Within ML-r2SCANh, orthorhombic ordered Hg0.5Zn0.5O in #43 is found to have a static dielectric constant ε0 of 10.0.

Within ML-r2SCANh, monoclinic Zr3Si2GeO12 in #12 is found to have a static dielectric constant ε0 of 15.9.

monoclinic Sn7Be15MgP13N7 in #9 was studied in ML-r2SCAN, where its static dielectric constant ε0 equals 12.0.

monoclinic FeSeO3Ag in #14 was studied in ML-r2SCAN+U and HSE06, where its static dielectric constant ε0 equals 11.7.

Within ML-r2SCAN and HSE06, Ag2N2O7 in C2/m is found to have a static dielectric constant ε0 of 9.6.

tetragonal Au2PtTb2Ba2O7 in #127 was studied in ML-r2SCAN, where its static dielectric constant ε0 equals 20.5.

Within ML-r2SCAN, monoclinic LaKGeSe4 in #4 is found to have a static dielectric constant ε0 of 10.9.

Within ML-r2SCAN, orthorhombic Hf3O3N2 in #63 is found to have a static dielectric constant ε0 of 16.7.

Within ML-PBEsol+U, triclinic Sb3TlF8 in #1 is found to have a static dielectric constant ε0 of 15.6.

Within ML-r2SCAN+U and HSE06, Cu4Ag7Ge3As3O21 in P-1 is found to have a static dielectric constant ε0 of 10.8.

Within ML-r2SCAN, orthorhombic Hf2Be12SiPb3O21 in #17 is found to have a static dielectric constant ε0 of 20.0.

Within ML-r2SCAN, triclinic Ca2H3Cl in #2 is found to have a static dielectric constant ε0 of 10.8.

monoclinic Na2NiC2O6 in #6 was studied in ML-r2SCAN+U and HSE06, where its static dielectric constant ε0 equals 6.26.

Within ML-r2SCAN and r2SCAN+rVV10, monoclinic Ga2CaBa2P4 in #12 is found to have a static dielectric constant ε0 of 18.4.

Within ML-r2SCAN, trigonal Sr2RaSb2 in #164 is found to have a static dielectric constant ε0 of 13.1.

trigonal TiCaTeO6 in #149 was studied in ML-r2SCAN, where its static dielectric constant ε0 equals 13.6.

LiMnPO4 in Pnma was studied in ML-r2SCAN+U and HSE06, where its static dielectric constant ε0 equals 9.5.

orthorhombic Cu3Sr2O5 in #65 was studied in ML-r2SCAN, where its static dielectric constant ε0 equals 13.1.

Within ML-r2SCAN, rhombohedral Ta2CaN4 in #166 is found to have a static dielectric constant ε0 of 68.

Within ML-r2SCAN, rhombohedral CdSO3 in #160 is found to have a static dielectric constant ε0 of 8.5.

Mg3Rh2H12 in Pn-3 was studied in ML-r2SCAN, where its static dielectric constant ε0 equals 12.6.

CaIn10O16 in C2/m was studied in ML-r2SCAN, where its static dielectric constant ε0 equals 11.6.

Within ML-r2SCAN+rVV10, Ag2SiTe2Se in Cmc21 is found to have a static dielectric constant ε0 of 12.3.

tetragonal ZnLa2BaSe4S in #140 was studied in ML-r2SCAN and r2SCAN+rVV10, where its static dielectric constant ε0 equals 19.2.